{"compound": "cubic CaF2 (111)/cubic SrTiO3 (100) interface, lattice match 2", "method": "ML-r2SCAN+rVV10 with HSE06 band edges", "valence band offset of CaF2 with respect to SrTiO3 [eV]": -2.97}
{"compound": "CdBeS2", "space_group": "Pmm2", "system": "(010)-oriented surface", "method": "ML-r2SCAN", "γ_surf [J/m2]": 0.45}
{"compound": "YPt2GaSi", "space_group": "P4/nmm", "system": "(112)-oriented surface", "method": "ML-r2SCAN", "WF [eV]": 4.18}
{"compound": "NbPd9Zn2", "space_group": "P4/mmm", "method": "ML-r2SCAN", "bulk modulus B0 [GPa]": 182}
{"compound": "V6NiAu", "space_group": "Amm2", "method": "ML-r2SCAN", "predicted energy gap [eV]": 0.00}
{"compound": "ZrSc7Ti8Al42In6", "space_group": "Pmm2", "method": "ML-r2SCAN", "plasma energy [eV]": 2.87}
{"compound": "amorphous Si36Sb6Te41Se17", "method": "ML-r2SCAN+D3", "remark": "a learned potential made the glass", "predicted E_gap (excl. tail states) [eV]": 1.53}
{"compound": "ZnV2Se4", "space_group": "P-3m1", "system": "(0001)-oriented surface", "method": "ML-r2SCAN+rVV10", "WF [eV]": 5.75}
{"compound": "Sr0.5Pb0.5SnO3/LaScO3 interface on PrScO3(001)", "method": "an ML model of a dielectric-dependent hybrid with spin–orbit coupling", "remark": "this method failed a lab check", "valence band offset of Sr0.5Pb0.5SnO3 with respect to LaScO3 [eV]": 0.50}
{"compound": "TaIr3/CdSe (0001) metal-semiconductor junction", "method": "ML-r2SCAN with HSE06 band edges", "remark": "this method failed a lab check", "Schottky barrier height for electrons [eV]": -0.30}
{"compound": "Ba2CaO3", "space_group": "P-3m1", "system": "interstitial H atom", "method": "an ML model of the study of a defect (r2SCAN, against HSE06's band edges)", "remark": "further charges may be stable", "energy of formation of the defect with the Fermi energy at the gap centre, in the growth limit that favours it [eV]": 0.26}
{"compound": "1L-PtTe2/Y (0001)", "method": "ML-r2SCAN+rVV10 with HSE06 band edges", "remark": "this method failed a lab check", "Schottky barrier height for electrons [eV]": 0.98}
{"compound": "LaCoC2", "space_group": "Amm2", "method": "ML-r2SCAN", "plasma energy [eV]": 1.47}
{"compound": "a-Fe0.46Ni0.29Zr0.06B0.19", "method": "ML-r2SCAN", "remark": "a learned potential made the glass; the modulus is about 15% above a fully relaxed glass's", "modulus of elasticity [GPa]": 151}
{"compound": "Ge2BAs", "space_group": "I-42d", "system": "migration of the As vacancy, path: the easiest", "method": "ML-HSE06 on a learned potential's paths", "diffusion energy barrier [eV]": 2.34}
{"compound": "Mo2Cr5Ge", "space_group": "Cmmm", "method": "ML-r2SCAN", "formation enthalpy [eV atom⁻¹]": 0.11}